Surrogate-model predictions

formula & space group & system & theory & result \\
\hline
cuprite (Cu$_{2}$O) & - & C-Li pair (C$_\text{Cu}$–Li$_\text{i}$) & estimated HSE06 & binding energy of the complex for (C$_\text{Cu}$-Li$_\text{i}$)$^{×}$ from C$_\text{Cu}$′ + Li$_\text{i}^{•}$ (positive means attraction) 1.69 eV \\
alpha-quartz SiO$_{2}$ & #154 & vacancy-H pair (V$_\text{Si}$–H$_\text{i}$) & estimated HSE06 & binding energy of the complex for Fermi energy at the valence band edge (positive means attraction) 1.47 eV \\
InGaZnO4 & P2/m & Zr on In's site next to interstitial Cr, an ordered alloy & estimated HSE06 & binding energy of the complex for Fermi energy at the valence band edge (positive means attraction) -1.11 eV \\
zinc-blende GaAs & F-43m & As on Ga's site next to a vacancy of Ga & estimated HSE06 & binding energy of the complex for Fermi energy at the valence band edge (positive means attraction) 0.72 eV \\